Estimated by a model fitted to DFT

| Crystal | Theory | Remark | Work of separation [J/m²] |
|---|---|---|---|
| Bi$_{2}$Se$_{3}$(0001) grown on BaMg$_{2}$Sb$_{2}$(0001) | surrogate r2SCAN+rVV10 | - | 0.4 |
| Ni$_{3}$Sn$_{4}$(001) grown on AgGaS$_{2}$(101) | surrogate r2SCAN+rVV10 | this method failed a lab check: work of separation | 1.1 |
| Pt(100) grown on Ca$_{3}$WO$_{6}$(10$\bar{1}$) | surrogate r2SCAN+rVV10 | this method failed a lab check: work of separation | 1.6 |
| NbAs(001) grown on ThO$_{2}$(111) | surrogate r2SCAN+rVV10 | this method failed a lab check: work of separation | 2.1 |
| Co$_{2}$AlSi$_{2}$(0001) grown on NiB(010) | surrogate r2SCAN+rVV10 | - | 2.7 |
| CrB(010) grown on CdSnAs$_{2}$(110) | surrogate r2SCAN+rVV10 | this method failed a lab check: work of separation | 2.7 |
| VN(100) grown on ScAl$_{3}$(100) | surrogate r2SCAN+rVV10 | - | 2.5 |
| TeO$_{2}$(110) grown on trigonal SiO$_{2}$(10$\bar{1}$1) | surrogate r2SCAN+rVV10 | - | 2.5 |
| Pt$_{2}$B(0001) grown on Bi(0001) | surrogate r2SCAN+rVV10 | - | 1.6 |
| P6/mmm TiB2(10-11) on I41/amd BaCu2O2(101) | surrogate r2SCAN+rVV10 | this method failed a lab check: work of separation | 1.3 |
| PdSi(011) grown on ZrSiSe(001) | surrogate r2SCAN+rVV10 | - | 0.7 |
| Pd$_{3}$Sn(100) grown on MoSi$_{2}$(001) | surrogate r2SCAN+rVV10 | - | 4.3 |
| Gd$_{2}$BiO$_{2}$(103) grown on Mo(110) | surrogate r2SCAN+rVV10 | - | 2.4 |
| HoTl(111) grown on Si(100) | surrogate r2SCAN+rVV10 | this method failed a lab check: work of separation | 2.6 |
| R-3m Bi(01-12) on Ibam Na3AgO2(011) | surrogate r2SCAN+rVV10 | this method failed a lab check: work of separation | 0.7 |
| ZrN(100) grown on Ho$_{2}$O$_{2}$Se(0001) | surrogate r2SCAN+rVV10 | this method failed a lab check: work of separation | 1.8 |